Rough figures, taken from calculations and perturbed at random.

Going by approximate HSE06, the E(1+/0) - E_VBM for a substitutional N impurity at the O site next to a H interstitial in rutile stannic oxide (P4_2/mnm) should be about 0.3 eV.
The approximate PBE0 E(0/2−) - E_VBM for a substitutional Ca impurity at the Y site next to a substitutional Ge impurity at the Y site in cubic yttrium(III) oxide is 4.45 eV.
Q: What is the approximate r2SCAN ΔE_seg (bulk Ge → interface) for Se_Ge at the GaAs/Ge(001) heterointerface (0.78 × 10¹⁴ atoms per square centimeter)? A: -0.38 eV.
This section concerns a substitutional Al impurity at the Zr site next to a substitutional Y impurity at the Hf site in monoclinic hafnium zirconate (Pc, modeled as an ordered alloy) (remark: the host may rearrange around Al_Zr–Y_Hf(+1); the host may rearrange around Al_Zr(+1)), whose complex binding energy for Al_Zr^{•} + Y_Hf^{×} -> (Al_Zr-Y_Hf)^{•} (positive if bound) in approximate r2SCAN is about 1.2 eV.
The change in electron Schottky barrier height for the S dopant occupying the Ge position surrounded by 7 Ti and 2 Si within amorphous Ti0.62(Si,Ge)0.38 in contact with Si0.5Ge0.5 (site 6 of sample 4), according to approximate r2SCAN (Ansatz, on VASP's structure), is 0.03 eV.
The E(1+/0) - E_VBM obtained with approximate HSE06 for Ga on Si's site next to a vacancy of Si in 4H-SiC (P63mc) (remark: Ga_Si–v_Si(+1) can rearrange into a lower defect; Ga_Si–v_Si(0) can rearrange into a lower defect; Ga_Si–v_Si can rearrange into a lower defect; at or just beyond a band edge in HSE06) is 0.05 eV.
[approximate r2SCAN] The upper limit of the migration energy for three-dimensional diffusion for Ge interstitial migration in 4H-carborundum (doubly positive) is 2.58 eV.
Approximate r2SCAN+rVV10 with HSE06 band edges puts the Schottky barrier Φn for C15 YRh2(110) on cubic AlP(110) (remark: this method failed a lab check: a barrier's change between two metals on one substrate) at 0.92 eV.
The approximate HSE06 prediction for the metastable E_CBM - E(0/1−) of a H interstitial in sphalerite zinc(II) selenide is about 1.02 eV.
